# Surrogate-model predictions for real and hypothetical materials (not first-principles results)

When cubic PtP2(100)/trigonal Pd3P2S8(0001) is calculated with ML-r2SCAN+rVV10, the smallest cross-interface atomic separation is 2.37 angstrom.